ML-r²SCAN with HSE06 band edges gives ScRh on CdTe(001) (remark: this method failed a lab check) an Ec − EF at the interface of 0.3 eV.
ML-r²SCAN+U gives calcium sodium scandium oxide (CaNaScO4) [P-1] a hole eff. mass of 3 mₑ.
ML-HSE predicts that Ba2TeO5 [Pnma] has a clamped-ion dielectric permittivity ε(∞) of 3.6.
ML-r²SCAN predicts that Lu3Si6N11 [P4bm] has a hole eff. mass of 1.7 mₑ.
ML-r²SCAN predicts that RbSr6Ac6InO17 [P21/m] has a K0 of 84 GPa.
ML-r²SCAN+rVV10 predicts that melt-quenched amorphous Ta0.44Ge0.31La0.14Zr0.11O2.15 (remark: a learned potential made the glass) has a Young's modulus of elasticity of 83 GPa.
ML-r²SCAN gives Sr2Ti10Sb10Pt3 [P6_3/mmc] a Drude plasma energy ħΩ_p of 1.7 eV.
ML-r²SCAN gives intermetallic Zn4PtAg [F-43m] a K0 of 129 GPa.
ML-r²SCAN+rVV10 predicts that Ra2Mg2P2O [I4/mmm] has a mean κ_lat at room temperature with no phonon–isotope scattering (r2SCAN phonon BTE) of 4 W/m-K.
ML-r²SCAN gives intermetallic Sc6AgGa2 [P4_2/mnm] a Drude plasma energy ħΩ_p of 1.7 eV.
ML-r²SCAN gives intermetallic RePt2 [P6_3/mmc] a shear modulus of 105 GPa.
ML-r²SCAN gives MgZn2O3 [Immm] a mean κ_lat at room temperature with no phonon–isotope scattering (r2SCAN phonon BTE) of 12 W/m-K.
ML-r²SCAN+rVV10 predicts that amorphous Ga67Zn18Ag15 oxide (remark: a learned potential made the glass) has an energy of formation from the elements of -1.8 eV per atom.
ML-r²SCAN gives MgB2C2 [Pnnm] (remark: without LO-TO splitting) an ω_max(Γ) of 1229 cm-1.
ML-r²SCAN+rVV10 with HSE06 band edges predicts that Fd-3m YNi2(100) on R-3 CaMgC2O6(10-14) (remark: this method failed a lab check) has an Ec − EF at the interface of 2.0 eV.
ML-r²SCAN with hybrid band edges predicts that GaN covered by a-Eu0.9Zr0.1O0.94N0.4 (remark: a learned potential made the glass; this method failed a lab check) has a conduction band lineup (Eu0.9Zr0.1O0.94N0.4 measured from GaN) of 0.7 eV.